To the reader: each result here is what a machine-learned model estimates the named functional would give, not a calculation or measurement. Some random noise has been added.

Applied to a film of NiAl(110) on N-terminated ε-TaN-type TaN(112̄1) with Si at 1/3 monolayer coverage at the interface (remark: not checked against measurements), ML-predicted r2SCAN gives the relaxed film-substrate work of separation as 1.8 J/m^2.
Within the ML-predicted HSE06 approximation, the interstitial trapping energy (energy before capture minus energy after, neutral charge states throughout) for one Ag atom in an interstitial position held at a vacant site bordered by two Ga in substitutional positions in Ge takes the value about 3.8 eV.
Using ML-predicted HSE06, we find that the Eb for neutral pair from neutral constituents (> 0 is attractive) for a S–N defect pair (S_O–Nᵢ) in quartz (SiO₂) (#154) is 0.7 eV.
In ML-predicted r2SCAN, the bulk-to-interface segregation energy associated with one Cl atom in an interstitial position at the interface of ScB₁₂ on Si(100) (remark: an idealized interface) is about -4.2 eV.
